formula & symmetry & theory & electron effective mass m* [m₀] \\
\hline
C$_{12}$H$_{19}$BrOZn & #2 & ML-r²SCAN+rVV10 & 5 \\
Cs3LiFeH6 & R-3m & ML-r²SCAN & 1.2 \\
YCrW$_{2}$O$_{8}$ & #13 & ML-r²SCAN+U & 4 \\
C$_{14}$H$_{16}$N$_{10}$O$_{8}$S$_{2}$ & #2 & ML-r²SCAN+rVV10 & 7 \\
Sr$_{2}$PaAs$_{3}$ & #12 & ML-r²SCAN+rVV10 & 1.3 \\
C-type Tm$_{2}$O$_{3}$ & - & ML-r²SCAN, without spin-orbit coupling, over all directions & 0.5 \\
TaO$_{2}$Br & #62 & ML-r²SCAN+rVV10 & 0.8 \\
ScPSe$_{4}$ & #2 & ML-r²SCAN+rVV10, without spin-orbit coupling, over all directions & 0.9 \\
Sr8AuAs5 & I-4 & ML-r²SCAN+rVV10 & 3 \\
YPaTe$_{4}$ & #166 & ML-r²SCAN & 5 \\
Na$_{3}$Sr$_{2}$B$_{6}$O$_{12}$F & #176 & ML-r²SCAN & 0.6 \\
Li$_{2}$In$_{2}$TeS$_{3}$ & #5 & ML-r²SCAN & 0.3 \\